Crystal & Space group & Case & Functional & Energy to exchange two nearby atoms [eV] \\
\hline
BaKP3O9 & P212121 & K–Ba antisite pair, charge: 0 & ML-r2SCAN & 0.79 \\
MoMnB2 & Pmmn & Mo–B antisite pair, charge: 0 & ML-r2SCAN & 5.33 \\
NaAgF2 & P3m1 & Ag and F on each other's sites, charge: 0 & ML-r2SCAN & 3.04 \\
NiTi3Mo6 & P-31c & Ni–Ti antisite pair, charge: 0 & ML-r2SCAN & 0.79 \\
TiTaVC2 & R-3m & C and Ta on each other's sites, charge: 0 & ML-r2SCAN & 11.81 \\
Cr2FeRhN & P4/mmm & Cr and Fe on each other's sites, charge: 0 & ML-r2SCAN & 0.40 \\
LaTaN2 & Pnma & Ta and La on each other's sites, charge: 0 & ML-r2SCAN & 4.91 \\
Ni2SnO4 & Imma & Sn–Ni antisite pair, charge: 0 & ML-r2SCAN & 1.02 \\